Estimates, from a fitted model

compound | ML-estimated average volume per atom [Å³/atom]
NaCaZn₂Cl₇ | 24.8
Cs₂RuO₃ | 20.9
K₂RbGe₁₇ | 23.8
EuSnIr | 22.0
K2RuCl6 [C2/m] | 25.9
RbHP₂F₁₂ | 14.08
GaCoSi₂N₃F₅ | 12.79
Ag₂GaNa | 18.80
HoCs₂ClO₂ | 25.1
H₃InNb₂S₅ | 17.95
La₀.₇Ce₀.₃NiC₂ | 13.74
platinum(IV) bromide [Pbca, no. 61] | 28.6
YSiPd | 18.44
Mg2Hg2SF6 | 14.76
TmH₂O₂F [P2₁/m, no. 11] | 9.48
Sc₅Cd₃ | 22.7
RbLiTeSb₂S₃ | 27.8
Al0.87In0.13N [P63mc] | 11.02
CP₃BrO₆ | 16.42
KFeAs₂O₇ | 14.09
Ba0.51Eu0.49GeO3 | 15.14
SrZnCO₃F₂ | 11.71
Rb₄Ge₂PdO₇ | 19.04
Eu₄Rh₇Si₆ | 17.63
Ba2Mn2As2S | 26.3
ZnH6Zr4O6 | 9.90
CuNiF₄ | 11.14
Rb₂H₂PtC₄N₄O | 17.52
Ag₇SbO₆ | 14.62
Sc₂Os₄O₁₁ | 11.26
Rb₂TeW₂P₂S₁₄ | 25.7
NaC₄Se₃N₂H₄Br | 16.62